Crystal	Symmetry	Functional	Long-wavelength refractive index
Na3ScNp2S6	C2/m	ML-r²SCAN shifted to the HSE06 gap	2.51
Be3MoN4	Pmn2_1	ML-r²SCAN shifted to the HSE06 gap	2.52
La6InTe2IO20	Cmmm	ML-r²SCAN shifted to the HSE06 gap	2.00
Al6Zn7Se7S3O6	P-1	ML-r²SCAN+rVV10 shifted to the HSE06 gap	2.16
C14H19BrN2	P-1	ML-r²SCAN+rVV10 shifted to the HSE06 gap	1.72
LiUP2PbO10	Pca2_1	ML-r²SCAN shifted to the HSE06 gap	1.85
Ba3ScVO7	I4mm	ML-r²SCAN+U shifted to the HSE06 gap	2.11
Li2TaNbO6	P1	ML-r²SCAN shifted to the HSE06 gap	2.11
Sc2MnCdSb2At4S6	C2/m	ML-r²SCAN+rVV10 shifted to the HSE06 gap	2.88
BaTa2Se6	P-31m	ML-r²SCAN+rVV10 shifted to the HSE06 gap	3.09
AsH2F3	Cmc2_1	ML-r²SCAN+rVV10 shifted to the HSE06 gap	1.533
H6SeO6	P2_1/c	ML-r²SCAN+rVV10 shifted to the HSE06 gap	1.559
RbPrTe2	R-3m	ML-r²SCAN+rVV10 shifted to the HSE06 gap	2.47
Ba2Ag2ZrSe5	C2/m	ML-r²SCAN+rVV10 shifted to the HSE06 gap	2.86
AgScF6	R-3	ML-r²SCAN+U shifted to the HSE06 gap	1.75
Fe3CrO8	Cc	ML-r²SCAN+U shifted to the HSE06 gap	2.75
Rb2Li2ThS4	C2/m	ML-r²SCAN+rVV10 shifted to the HSE06 gap	2.07
Rb3SCl	C2/m	ML-r²SCAN+rVV10 shifted to the HSE06 gap	1.70
Rb2PdI2Br4	I4/mmm	ML-r²SCAN+rVV10 shifted to the HSE06 gap	3.03
RbErSiSe4	P21	ML-r²SCAN+rVV10 shifted to the HSE06 gap	2.29
KDyS2	R-3m	ML-r²SCAN+rVV10 shifted to the HSE06 gap	2.16
MnAlGa3OF10	P321	ML-r²SCAN shifted to the HSE06 gap	1.523
Sr2NpP3	Cmc2_1	ML-r²SCAN shifted to the HSE06 gap	3.16
BeSi(AsO4)2	P-4	ML-r²SCAN shifted to the HSE06 gap	1.592
RbRhF6	R-3	ML-r²SCAN shifted to the HSE06 gap	1.76
MgZnS2	R3m	ML-r²SCAN shifted to the HSE06 gap	2.13
IrY2O5	P-1	ML-r²SCAN+rVV10 shifted to the HSE06 gap	2.46
Sr2SbN3	C2/c	ML-r²SCAN shifted to the HSE06 gap	2.34
LiBaBiS3	P1	ML-r²SCAN+rVV10 shifted to the HSE06 gap	2.59
K3MnCl6	P2_1/c	ML-r²SCAN+U+rVV10 shifted to the HSE06 gap	1.71
Ca3PbBr8	R-3m	ML-r²SCAN+rVV10 shifted to the HSE06 gap	1.90
RbAuO2	Cmcm	ML-r²SCAN shifted to the HSE06 gap	1.86